Estimates, from a fitted model

Columns: ML-estimated elastic stiffness c_44 [GPa]; ML-estimated mean atomic volume [Å³ per atom]
Rh₂Ir₃Mg₃O₁₂: 66, 10.7
Al₂₃Mn₂₃Cr₅₄: 108, 12.9
YbSeF [P4/nmm, no. 129]: 32.5, 18.3
Ge₀.₈₅Sn₀.₁₅: 53, 24
Pd₂GaV: 94, 14.4
KRbBr2: 4.41, 39
BaIrGa: 12.0, 25
ZrLi: 30.0, 21
NbSi: 114, 15.3
B₀.₉₈Au₀.₀₂: 151, 7.6
HoTb: 24.4, 31
In₂Y: 37.9, 25
AgIn: 24.8, 20
Li0.3O0.1Ta0.9S2: 28.3, 18.6
Mo₅GeO₂: 91, 13.4
Rh₃Gd₇: 16.1, 26